ML estimates

ML-r2SCAN+rVV10 with HSE06 band edges run on cubic TmAu (110) on a cubic MgTe2 (100) substrate (remark: this method failed a lab check; 4f levels left out) finished: n-type barrier height = 0.79 eV